## Sr2Ru2O7 (Fd-3m)
ML-r2SCAN results
effective mass of holes: 2.30 m0

## C5 Mg1 Y8 (C2/m)
ML-r2SCAN results
estimated VBM–CBM gap: 0.00 eV